cubic Co7Ru (space group Fm-3m) | ML-DFT-r2SCAN | resistivity ρ at 300 K: 11.4 micro-ohm cm